Estimated by a model fitted to DFT

BaNb$_{4}$O$_{6}$(100) (P4/mmm)/HoMg(100) (Pm$\bar{3}$m) stack by surrogate r²SCAN+rVV10 → work of separation W$_{sep}$ 2.9 J m-2
Pm-3m HoMg(100) on Im-3m Mo(111) by surrogate r²SCAN+rVV10 → work of separation W$_{sep}$ 3.5 J m-2
P4/mbm V3B2(110) on Fm-3m Ni(100) by surrogate r²SCAN+rVV10 → work of separation W$_{sep}$ 5.7 J m-2
C2/m TiO(20-1) on F-43m AlP(110) by surrogate r²SCAN+rVV10 (remark: this method failed a lab check: work of separation) → work of separation W$_{sep}$ 1.3 J m-2
Mo$_{5}$Si$_{3}$(100) (I4/mcm)/ScSi(010) (Cmcm) stack by surrogate r²SCAN+rVV10 → work of separation W$_{sep}$ 3 J m-2
Hf$_{2}$Si(001) (I4/mcm)/TaRu(101) (P4/mmm) stack by surrogate r²SCAN+rVV10 → work of separation W$_{sep}$ 4.2 J m-2
Y$_{3}$Ge$_{4}$(001) (Cmcm)/HfTe$_{5}$(021) (Cmcm) stack by surrogate r²SCAN+rVV10 → work of separation W$_{sep}$ 1.2 J m-2
Ni$_{3}$C(11$\bar{2}$3) (R$\bar{3}$c)/TlCl(110) (Pm$\bar{3}$m) stack by surrogate r²SCAN+rVV10 (remark: this method failed a lab check: work of separation) → work of separation W$_{sep}$ 1.1 J m-2
P63/mmc Be(10-10) on Pnma PtSi(101) by surrogate r²SCAN+rVV10 → work of separation W$_{sep}$ 2.9 J m-2
Pm-3m VTc(111) on Cmcm ZrGe2(021) by surrogate r²SCAN+rVV10 → work of separation W$_{sep}$ 3.7 J m-2
Li$_{3}$TaO$_{4}$(001) (C2/c)/PrOBr(001) (P4/nmm) stack by surrogate r²SCAN+rVV10 → work of separation W$_{sep}$ 0.4 J m-2
Co$_{2}$Al$_{9}$(001) (P2$_{1}$/c)/CuS(0001) (P6$_{3}$/mmc) stack by surrogate r²SCAN+rVV10 → work of separation W$_{sep}$ 1.9 J m-2
Pm-3m SrTiO3(110) on F-43m ThNiSn(110) by surrogate r²SCAN+rVV10 → work of separation W$_{sep}$ 1.8 J m-2
CuAl(001) (C2/m)/Sr$_{2}$In$_{2}$O$_{5}$(100) (Ima2) stack by surrogate r²SCAN+rVV10 (remark: this method failed a lab check: work of separation) → work of separation W$_{sep}$ 2.9 J m-2
Pt$_{3}$Sn(111) in contact with LiTaO$_{3}$(10$\bar{1}$0) (lithium niobate structure) by surrogate r²SCAN+rVV10 (remark: this method failed a lab check: a work of adhesion's change between two substrates) → work of separation W$_{sep}$ 1 J m-2
Fm-3m Th(111) on Immm Sr2PdO3(001) by surrogate r²SCAN+rVV10 (remark: this method failed a lab check: work of separation) → work of separation W$_{sep}$ 1.6 J m-2
MoP(0001) (P$\bar{6}$m2)/TaB(111) (Cmcm) stack by surrogate r²SCAN+rVV10 → work of separation W$_{sep}$ 5.7 J m-2
Cr$_{3}$C(011) (Pnma)/Ir(110) (Fm$\bar{3}$m) stack by surrogate r²SCAN+rVV10 → work of separation W$_{sep}$ 6 J m-2
TaIr$_{3}$(111) (Pm$\bar{3}$m)/LaCd(110) (Pm$\bar{3}$m) stack by surrogate r²SCAN+rVV10 → work of separation W$_{sep}$ 3.4 J m-2
Al(111) on SnO2(100) (rutile structure) by surrogate r²SCAN+rVV10 (remark: this method failed a lab check: a work of adhesion's change between two substrates) → work of separation W$_{sep}$ 3.3 J m-2
Y$_{5}$Si$_{3}$(10$\bar{1}$0) (P6$_{3}$/mcm)/ZrN(100) (Fm$\bar{3}$m) stack by surrogate r²SCAN+rVV10 → work of separation W$_{sep}$ 1.8 J m-2
WTe$_{2}$(001) (Pmn2$_{1}$)/AgBr(111) (Fm$\bar{3}$m) stack by surrogate r²SCAN+rVV10 (remark: this method failed a lab check: work of separation) → work of separation W$_{sep}$ 0.4 J m-2
TaAs$_{2}$(10$\bar{1}$) (C2/m)/Sc$_{3}$InN(100) (Pm$\bar{3}$m) stack by surrogate r²SCAN+rVV10 → work of separation W$_{sep}$ 2.5 J m-2
YPt$_{2}$(110) (Fd$\bar{3}$m)/Nb$_{3}$Te$_{4}$(10$\bar{1}$0) (P6$_{3}$/m) stack by surrogate r²SCAN+rVV10 → work of separation W$_{sep}$ 2 J m-2
Hf$_{2}$Si(001) (I4/mcm)/HfPdSn(100) (F$\bar{4}$3m) stack by surrogate r²SCAN+rVV10 (remark: this method failed a lab check: work of separation) → work of separation W$_{sep}$ 3.3 J m-2
Ta$_{3}$AlC$_{2}$(0001) (P6$_{3}$/mmc)/YH$_{2}$(111) (Fm$\bar{3}$m) stack by surrogate r²SCAN+rVV10 → work of separation W$_{sep}$ 2.4 J m-2
CdCl$_{2}$(0001) (R$\bar{3}$m)/GaN(10$\bar{1}$0) (P6$_{3}$mc) stack by surrogate r²SCAN+rVV10 → work of separation W$_{sep}$ 0.3 J m-2
Sc(0001) in contact with SnO$_{2}$(110) (rutile structure) by surrogate r²SCAN+rVV10 (remark: this method failed a lab check: a work of adhesion's change between two substrates) → work of separation W$_{sep}$ 4.8 J m-2
W(110) (Im$\bar{3}$m)/MoS$_{2}$(0001) (P6$_{3}$/mmc) stack by surrogate r²SCAN+rVV10 (remark: this method failed a lab check: work of separation) → work of separation W$_{sep}$ 1.5 J m-2
Zr(0001) (P6$_{3}$/mmc)/MgPd(111) (Pm$\bar{3}$m) stack by surrogate r²SCAN+rVV10 → work of separation W$_{sep}$ 3.3 J m-2
FeNi(001) (P4/mmm)/Pt$_{2}$Ge(11$\bar{2}$1) (P$\bar{6}$2m) stack by surrogate r²SCAN+rVV10 → work of separation W$_{sep}$ 3.9 J m-2
BaNbO$_{3}$(100) (Pm$\bar{3}$m)/ZnIn$_{2}$Se$_{4}$(001) (I$\bar{4}$) stack by surrogate r²SCAN+rVV10 (remark: this method failed a lab check: work of separation) → work of separation W$_{sep}$ 1.6 J m-2